Formula & Symmetry & Functional & Daylight transmission at 10 nm thickness [%] \\
\hline
La3Rh4Ga4 & C2/m & ML-r2SCAN & 26.6 \\
Mg5RhTe4 & P4/mmm & ML-r2SCAN & 58.7 \\
tetragonal LaTiPd$_2$ & P4/mmm & ML-r2SCAN & 28.4 \\
Ca4CuSnO & Cmcm & ML-r2SCAN & 39.1 \\
orthorhombic Ca$_3$Zn$_2$Ga$_9$ & Immm & ML-r2SCAN & 14.1 \\
tetragonal Ba$_2$Fe & P4/nmm & ML-r2SCAN & 42.2 \\
trigonal ZrMnGaFe$_3$Ge$_2$ & P$\bar{3}$m1 & ML-r2SCAN & 26.1 \\
rhombohedral SrLa$_2$Pt & R3m & ML-r2SCAN & 45.6 \\
Y3Co4Er12 & P63/mmc & ML-r2SCAN & 22.8 \\
hexagonal VRhGa & P$\bar{6}$2m & ML-r2SCAN & 13.9 \\
monoclinic Ni$_3$IrSi$_4$ & Pm & ML-r2SCAN & 24.7 \\
monoclinic BaPt$_2$Sb$_2$ & P2$_1$/m & ML-r2SCAN & 41.2 \\
cubic MgCuIrAl & F$\bar{4}$3m & ML-r2SCAN & 43.0 \\
Ni4GaGe & P4/mmm & ML-r2SCAN & 34.6 \\
triclinic Nb$_2$AlNi$_6$Ag$_3$ & P1 & ML-r2SCAN & 16.4 \\
La2MnSi2Pd7 & Fmm2 & ML-r2SCAN & 27.3 \\
orthorhombic Ba$_6$SrTlZn$_3$Ni$_9$ & Immm & ML-r2SCAN & 31.6 \\
Mo3GaSi5 & I4mm & ML-r2SCAN & 24.9 \\
FeAg8Au3 & P2/m & ML-r2SCAN & 38.1 \\
Zr5Cu3 & Cmmm & ML-r2SCAN & 24.3 \\
Hf2ZrPdAg2Al3 & Amm2 & ML-r2SCAN & 24.9 \\
monoclinic Nb$_4$VSi$_3$Ni$_{21}$Ge$_9$ & Cm & ML-r2SCAN & 21.3 \\
tetragonal Ca$_4$ZnAl$_5$ & P4/mmm & ML-r2SCAN & 24.7 \\
ScMn4Al3 & P4/mmm & ML-r2SCAN & 26.8 \\
orthorhombic PdZrTe$_2$ & Cmce & ML-r2SCAN+rVV10 & 33.4 \\
Y4Co5Ru & C2 & ML-r2SCAN & 19.6 \\
cubic NpMg$_4$Ru$_6$O$_{15}$ & Im$\bar{3}$m & ML-r2SCAN+U & 69.8 \\
monoclinic MgRhSn$_2$ & P2$_1$/c & ML-r2SCAN & 20.1 \\
tetragonal Ba$_2$In$_4$Ga$_3$Sn & P$\bar{4}$m2 & ML-r2SCAN & 17.2 \\
Ti2SbGe2 & P4/mbm & ML-r2SCAN & 19.0 \\
orthorhombic Ni$_2$PdGe & Cmcm & ML-r2SCAN & 27.7 \\
tetragonal MnGa$_2$PPd$_{10}$Pt & P4/mmm & ML-r2SCAN & 18.8 \\